tetragonal Hf2IrAl4Ge2 (hafnium iridium aluminum germanide) (space group I4/mmm) was studied in ML-r2SCAN, where its bulk modulus K equals 131 GPa.